Mn3Bi (Pm-3n, No. 223) by ML-HSE06 hybrid DFT -> estimated band-gap energy 0.00 eV
junction between GaAs1−xSbx (x = 0.625) and In0.375Al0.3125Ga0.3125As grown on InP(001) by ML-HSE06 + SOC (remark: this method failed a lab check) -> band offset VBM(GaAs0.375Sb0.625) − VBM(In0.375Al0.3125Ga0.3125As) 0.65 eV
melt-quenched amorphous Al0.45P0.35Hf0.2O1.95 by ML-r2SCAN with HSE06's shift (remark: a learned potential made the glass; this method failed a lab check) -> estimated Tauc band gap 6.34 eV
RhNi4P12 (Im-3), neutral Ni vacancy, Ni-rich by ML-r2SCAN meta-GGA -> energy of formation 2.20 eV
Nb5GeSn2 (I41/amd) by ML-r2SCAN meta-GGA -> B0 172 GPa
BL CrO2Br2 by ML-r2SCAN+rVV10 (remark: this method failed a lab check) -> W_sep 0.210 J/m2
melt-quenched amorphous La0.59Si0.34Ta0.07O1.74 by ML-HSE06 hybrid DFT (remark: a learned potential made the glass) -> estimated band gap (tail states included) 5.46 eV
Ba5Sr10Sb6O6 (C2/m) by ML-r2SCAN+U and HSE06 -> ε(0) 20.2
LiInTe (R-3m, No. 166), (11-20) facet by ML-r2SCAN+rVV10 -> IP 4.16 eV
K2CuAsTe3 (C2/c), temperature: 300 by ML-r2SCAN+rVV10 -> isotopically pure average lattice thermal conductivity at 300 K (r2SCAN, BTE) 0.43 W/m-K
Sc4CoNi (I422) by ML-r2SCAN meta-GGA -> modulus of rigidity (G) 16.7 GPa
Pr0.6Al0.4O1.5/Si heterojunction by ML-r2SCAN with hybrid band edges (remark: a learned potential made the glass; this method failed a lab check; 4f levels left out) -> conduction band offset (Pr0.6Al0.4O1.5 minus Si) 1.88 eV